# Neural-network predictions for real and hypothetical materials

According to ML-DFT (r2SCAN), SiMgAlOx glass (Si:Mg:Al = 45:37:18) (remark: a learned potential made the glass) has an E_form of -2.96 eV per atom.

At the ML-r2SCAN+rVV10 on a learned potential's paths level, Sᵢ migration in Cr₂CoSeS₃ (Imm2, no. 44) (path: the easiest) shows a migration barrier of 0.44 eV.

According to ML-r2SCAN+U, Ni₂BiBP₂O₁₀ (P2₁/m, no. 11) (remark: without LO-TO splitting) has a highest Γ-point phonon frequency of 1210 cm⁻¹.

At the ML-DFT (r2SCAN) level, Ca₂Zr₇O₁₆ (calcium zirconium oxide) (R3̄, no. 148) shows a mh* of 3.9 m₀.

At the ML-DFT (r2SCAN) level, La8CoAu5 (I-4) shows an intraband plasma frequency of 1.71 eV.

According to ML-r2SCAN with HSE06 band edges, ScIr₂ on a GaN(101̄0) substrate (remark: this method failed a lab check) has a barrier height ΦBn of 1.29 eV.

At the ML-DFT (r2SCAN) level, a (111̄)-oriented surface of Sr-Mg-Ga compound SrMg₃Ga₂ (C2/m, no. 12) shows a γ_surf of 0.77 J m⁻².

According to ML-RPBE, a (0001)-oriented surface of Mn-Sn compound Mn₃Sn₂ (R3̄m, no. 166) has a RPBE ΔE_ads(*C) of 1.78 eV.

At the ML-DFT (r2SCAN) level, the Fe-Cu-Be compound FeCu₂Be (I4/mmm, no. 139) shows a rigidity modulus of 65 GPa.

At the ML-DFT (r2SCAN) level, non-crystalline Pt–Nb (71 at.% Pt and 29 at.% Nb) (remark: a learned potential made the glass) shows a mass per unit volume of 14.05 g/cm^3.

At the ML-DFT (r2SCAN) level, a (001)-oriented surface of BiInS (bismuth indium sulfide) (Pnma, no. 62) shows a H₂O adsorption energy using the regularized-restored SCAN (r²SCAN) functional of -0.51 eV.

At the ML-DFT (r2SCAN) level, the (105) surface of Ca6As3O2 (I4/mmm) shows a work function Φ of 3.22 eV.